- Y₄PtCo₃ [Pmm2]: ML-r2SCAN plasmonic quality −ε1/ε2 at 633 nm 0.1
- ZrW₂Nb₂ [R3̄m]: ML-r2SCAN plasmonic quality −ε1/ε2 at 633 nm 0.1
- Dy₂Tm₃Ge₄ [P2₁/c]: ML-r2SCAN plasmonic quality −ε1/ε2 at 633 nm 0.0
- Mg₄GaTi₁₅N₂₀ [P4/m]: ML-r2SCAN plasmonic quality −ε1/ε2 at 633 nm 0.0
- Ba₃Ag₄Au₄ [P3̄m1]: ML-r2SCAN plasmonic quality −ε1/ε2 at 633 nm 0.4
- Y₃Rh₄Be₂ [P3̄m1]: ML-r2SCAN plasmonic quality −ε1/ε2 at 633 nm 0.1
- BaSr₃Zn₂ [P4mm]: ML-r2SCAN plasmonic quality −ε1/ε2 at 633 nm 1.1
- Be₃SiNi₁₅Ir₂ [C222]: ML-r2SCAN plasmonic quality −ε1/ε2 at 633 nm 0.4
- RuRh₃Al₄ [Pmmm]: ML-r2SCAN plasmonic quality −ε1/ε2 at 633 nm 0.0
- LaGa₂O₄ [Fd3̄m]: ML-r2SCAN plasmonic quality −ε1/ε2 at 633 nm 0.0
- Mg₃RhGa₃ [C2/m]: ML-r2SCAN plasmonic quality −ε1/ε2 at 633 nm 0.5
- La2Ni3Al5 [Ibam]: ML-r2SCAN plasmonic quality −ε1/ε2 at 633 nm 0.1
- LaCo₂Ga₁₀ [I4/mmm]: ML-r2SCAN plasmonic quality −ε1/ε2 at 633 nm 0.0
- ZnNi₆Rh [Pmc2₁]: ML-r2SCAN plasmonic quality −ε1/ε2 at 633 nm 0.6
- YPdPtSi2 [P4/nmm]: ML-r2SCAN plasmonic quality −ε1/ε2 at 633 nm 0.2
- MgVPt [Pnma]: ML-r2SCAN plasmonic quality −ε1/ε2 at 633 nm 0.1
- Zn₃V₂N₅ [P2₁]: ML-r2SCAN plasmonic quality −ε1/ε2 at 633 nm 0.0
- Ta₉Ti₆CrAs₆C₁₀ [P3m1]: ML-r2SCAN plasmonic quality −ε1/ε2 at 633 nm 0.0
- RhSc2Si2 [P4/nmm]: ML-r2SCAN plasmonic quality −ε1/ε2 at 633 nm 0.0
- Nb₄SnSi₂Se [P6̄m2]: ML-r2SCAN plasmonic quality −ε1/ε2 at 633 nm 0.0
- Ru₆Pt₂C [P4/mmm]: ML-r2SCAN plasmonic quality −ε1/ε2 at 633 nm 0.7
- Y₂Ta₂CuNi₃Ru₄ [P3̄m1]: ML-r2SCAN plasmonic quality −ε1/ε2 at 633 nm 0.0
- SiGe9Sb2 [P4/mmm]: ML-r2SCAN plasmonic quality −ε1/ε2 at 633 nm 0.1
- Cu₁₅In [P4/mmm]: ML-r2SCAN plasmonic quality −ε1/ε2 at 633 nm 2.2
- La3CsBr3 [Pm-3m]: ML-r2SCAN+rVV10 plasmonic quality −ε1/ε2 at 633 nm 0.5
- Sc₂PtAgGa₄ [Amm2]: ML-r2SCAN plasmonic quality −ε1/ε2 at 633 nm 0.0
- AsTaCr [P4₂/mcm]: ML-r2SCAN plasmonic quality −ε1/ε2 at 633 nm 0.0
- AlZn6Ga2Cu15Au12 [Pmm2]: ML-r2SCAN plasmonic quality −ε1/ε2 at 633 nm 1.9
- Pt₂AgRh₆ [C2/m]: ML-r2SCAN plasmonic quality −ε1/ε2 at 633 nm 1.1
- MgPd2Zn [P4/mmm]: ML-r2SCAN plasmonic quality −ε1/ε2 at 633 nm 0.8
- Ca₈RhBi₂ [C2/m]: ML-r2SCAN plasmonic quality −ε1/ε2 at 633 nm 0.0
- La2PdPt4Ge3 [P-4m2]: ML-r2SCAN plasmonic quality −ε1/ε2 at 633 nm 0.1